Estimated by a model fitted to DFT

Crystal  Theory  Remark  Result
ζ-Fe2N-type W₂C(010) grown on tetragonal Ta₅Si₃(110)  ML-r2SCAN+rVV10  -  interface separation energy 6.2 J m-2
P6/mmm CoSn(20-21) on Pm-3m TmTl(110)  ML-r2SCAN+rVV10  -  interface separation energy 2.2 J m-2
monoclinic Cu₆Sn₅(100) grown on ζ-Fe2N-type V₂C(110)  ML-r2SCAN+rVV10  -  interface separation energy 4 J m-2
I4/mmm WSi2(101) on I-42d CuPN2(100)  ML-r2SCAN+rVV10  this method failed a lab check: work of separation  interface separation energy 2.8 J m-2
Pm-3m NbRh3(100) on Pnma HfSi(110)  ML-r2SCAN+rVV10  -  interface separation energy 4.3 J m-2
hexagonal La₁₀Si₈O₃(101̄0) grown on cubic Rb₂S(111)  ML-r2SCAN+rVV10  this method failed a lab check: work of separation  interface separation energy 0.5 J m-2
C2/c PrNbO4(22-1) on Fd-3m Ge(110)  ML-r2SCAN+rVV10  -  interface separation energy 1 J m-2
Pm-3m ScPt(110) on P6422 TaSi2(0001)  ML-r2SCAN+rVV10  -  interface separation energy 3.2 J m-2
cubic ScPd₃(110) grown on cubic NbC(100)  ML-r2SCAN+rVV10  -  interface separation energy 2.5 J m-2
hexagonal WN(101̄0) grown on pyrite CuS₂(110)  ML-r2SCAN+rVV10  -  interface separation energy 0.5 J m-2
B2 PrCd(110) grown on monoclinic MoO₂(100)  ML-r2SCAN+rVV10  -  interface separation energy 2.3 J m-2
Ag(001)/anatase-type TiO₂(001)  ML-r2SCAN+rVV10  this method failed a lab check: a work of adhesion's change between two substrates  work of interfacial separation per unit area 0.8 J m-2